Estimated by a model fitted to DFT

Calculations on a film of SrBi2Ta2O9(100) (Cmc21) on ZnSe(100) (F-43m) with ML-predicted r²SCAN+rVV10 yield an interfacial work of separation of 1.3 J/m².